ML-r2SCAN meta-GGA predicts that InAl2CrSe6 (space group No. 4) (evaluated at temperature T = 300 K) has a median group velocity vg of the heat carriers of 2.00 km/s.
ML-r2SCAN meta-GGA predicts that La2MnBaAs2O2 (space group No. 115) (evaluated at temperature T = 300 K) has a median group velocity vg of the heat carriers of 2.14 km/s.
ML-r2SCAN meta-GGA predicts that BaLi6ZnGa2B4O14 (space group No. 12) (evaluated at temperature T = 300 K) has a median group velocity vg of the heat carriers of 3.01 km/s.
ML-r2SCAN meta-GGA predicts that Ba2Ge2As3P (space group No. 5) (evaluated at temperature T = 300 K) has a median group velocity vg of the heat carriers of 1.81 km/s.
ML-r2SCAN+rVV10 gives Mg10ZnO10(OH)F (space group No. 160) (evaluated at temperature T = 300 K) a median group velocity vg of the heat carriers of 4.48 km/s.
ML-r2SCAN meta-GGA gives CdTeW2O10 (space group F-43m) (at 300 K) a median group velocity vg of the heat carriers of 2.48 km/s.
ML-r2SCAN+U predicts that HfMnFeIrPtO9 (space group No. 5) (evaluated at temperature T = 300 K) has a median group velocity vg of the heat carriers of 2.81 km/s.
ML-r2SCAN meta-GGA gives ZrIn6WO13 (space group No. 25) (evaluated at temperature T = 300 K) a median group velocity vg of the heat carriers of 2.81 km/s.
ML-r2SCAN meta-GGA predicts that AsGa2CrS6 (space group No. 12) (evaluated at temperature T = 300 K) has a median group velocity vg of the heat carriers of 2.50 km/s.
ML-r2SCAN meta-GGA predicts that PbSm2ZrO7 (space group No. 74) (evaluated at temperature T = 300 K) has a median group velocity vg of the heat carriers of 2.98 km/s.
ML-r2SCAN meta-GGA gives LaGaPoO6 (space group No. 163) (evaluated at temperature T = 300 K) a median group velocity vg of the heat carriers of 2.43 km/s.
ML-r2SCAN meta-GGA predicts that Na3SbS3 (space group P213) (at 300 K) has a median group velocity vg of the heat carriers of 1.89 km/s.
ML-r2SCAN meta-GGA gives BaSr2Ca6O9 (space group No. 40) (evaluated at temperature T = 300 K) a median group velocity vg of the heat carriers of 3.34 km/s.
ML-r2SCAN meta-GGA predicts that Na3SiB3O8 (space group P-4) (at 300 K) has a median group velocity vg of the heat carriers of 4.25 km/s.
ML-r2SCAN meta-GGA gives NaBiW2O8 (space group I-4) (at 300 K) a median group velocity vg of the heat carriers of 1.79 km/s.
ML-r2SCAN meta-GGA gives NaMg3SbO6 (space group No. 167) (evaluated at temperature T = 300 K) a median group velocity vg of the heat carriers of 3.90 km/s.